Estimates for ideal, clean interfaces

When orthorhombic BaBr₂ (001) with a tetragonal Sn (100) overlayer is calculated with ML-estimated r²SCAN+rVV10 (remark: this method failed a lab check: work of separation), the work of separation W_sep is 0.4 J m-2.
When tetragonal PdHg (110) with a hexagonal Cr₂AlC (10-10) overlayer is calculated with ML-estimated r²SCAN+rVV10, the work of separation W_sep is 1.7 J m-2.
We ran ML-estimated r²SCAN+rVV10 on hexagonal ZrB₂ (11-20) with a fcc Al (111) overlayer and found that its work of separation W_sep is 3.3 J m-2.
When monoclinic Ba₂Bi₂O₅ (011) with a cubic TiRu (110) overlayer is calculated with ML-estimated r²SCAN+rVV10 (remark: this method failed a lab check: work of separation), the work of separation W_sep is 2.3 J m-2.